Values estimated by a neural network for real and hypothetical materials (not simulated directly):

K2AgSb [Cmcm, #63], Sr dopant on a K site (Sr_K) | ML-r2SCAN+rVV10 with HSE06 band edges (remark: further charges may be stable) | trap level Et − Ev (1+/0): 1.64 eV
YSc3Se6 [P21/m], Zr on Y's site | ML-r2SCAN with HSE06 band edges (remark: further charges may be stable) | trap level Et − Ev (1+/0): 1.05 eV
HgSbO3 [P41212, #92], H at an interstitial site (H_i) | ML-r2SCAN with HSE06 band edges (remark: further charges may be stable) | trap level Et − Ev (1+/0): 2.29 eV
PtF4 [Fdd2, #43], Se dopant on a F site (Se_F) | ML-r2SCAN with HSE06 band edges (remark: further charges may be stable) | trap level Et − Ev (1+/0): 0.95 eV
NaPrTe2 [Fd-3m, #227], Zr dopant on a Pr site (Zr_Pr) | ML-DD-RSH-CAM (remark: further charges may be stable; 4f levels left out) | trap level Et − Ev (1+/0): 1.57 eV
BaAg2SnSe4 [I222], Sn on Ag's site | ML-r2SCAN with HSE06 band edges (remark: further charges may be stable) | trap level Et − Ev (1+/0): 0.42 eV
Rb2ZnH4 [Pnma, #62], La dopant on a Rb site (La_Rb) | ML-DFT-HSE06 (remark: further charges may be stable) | trap level Et − Ev (1+/0): 4.05 eV
Ge(SO3)2 [P21/c], Br on O's site | ML-r2SCAN with HSE06 band edges (remark: further charges may be stable) | trap level Et − Ev (1+/0): 2.64 eV
AgZnGaF6 [P-31c, #163], Zn-on-Ag antisite (Zn_Ag) | ML-r2SCAN with HSE06 band edges (remark: further charges may be stable) | trap level Et − Ev (1+/0): 3.62 eV
SrSiO3 [P-1, #2], Ba dopant on a Sr site (Ba_Sr) | ML-r2SCAN with HSE06 band edges (remark: further charges may be stable) | trap level Et − Ev (1+/0): 0.86 eV
Cr4O4(SO4)(OH)2 [Pca21, #29], N dopant on an O site (N_O) | ML-DFT-HSE06 (remark: further charges may be stable) | trap level Et − Ev (1+/0): 0.42 eV
SrNiF6 [R-3m, #166], S dopant on a F site (S_F) | ML-DFT-HSE06 (remark: further charges may be stable) | trap level Et − Ev (1+/0): 2.20 eV
Cd2Ti3O8 [P63mc, #186], Ti self-interstitial (Ti_i) | ML-DFT-HSE06 (remark: further charges may be stable) | trap level Et − Ev (1+/0): 3.78 eV
CaTiSiO5 [C2/c, #15], H at an interstitial site (H_i) | ML-r2SCAN with HSE06 band edges (remark: further charges may be stable) | trap level Et − Ev (1+/0): 3.99 eV
VRuAs [F-43m, #216], O dopant on an As site (O_As) | ML-r2SCAN with HSE06 band edges (remark: further charges may be stable) | trap level Et − Ev (1+/0): 0.33 eV
Sr6YRh(BO3)6 [R-3], C on O's site | ML-DFT-HSE06 (remark: further charges may be stable) | trap level Et − Ev (1+/0): 2.10 eV
Cs4Mg3H10 [Cmce, #64], Ni dopant on a Mg site (Ni_Mg) | ML-DD-RSH-CAM (remark: further charges may be stable) | trap level Et − Ev (1+/0): 2.57 eV
InAs [F-43m, #216], S dopant on an As site (S_As) | ML-r2SCAN with HSE06 band edges (remark: further charges may be stable) | trap level Et − Ev (1+/0): 0.41 eV
GaTeCl [Pnnm, #58], Pr dopant on a Ga site (Pr_Ga) | ML-r2SCAN+rVV10 with HSE06 band edges (remark: further charges may be stable; 4f levels left out) | trap level Et − Ev (1+/0): 0.53 eV
KHF2 [I4/mcm], Ba on K's site | ML-r2SCAN with HSE06 band edges (remark: further charges may be stable) | trap level Et − Ev (1+/0): 8.36 eV
AgMg2GaSe4 [I-42m, #121], Cu dopant on a Mg site (Cu_Mg) | ML-DD-RSH-CAM (remark: further charges may be stable) | trap level Et − Ev (1+/0): 0.55 eV
Na2Se [Fm-3m, #225], Sb dopant on a Se site (Sb_Se) | ML-DFT-HSE06 (remark: further charges may be stable) | trap level Et − Ev (1+/0): 0.66 eV
Ba2Ta2O7 [Cmc21, #36], H at an interstitial site (H_i) | ML-DD-RSH-CAM (remark: further charges may be stable) | trap level Et − Ev (1+/0): 5.04 eV
CdTe [F-43m], I on Te's site | ML-DFT-HSE06 (remark: further charges may be stable) | trap level Et − Ev (1+/0): 1.57 eV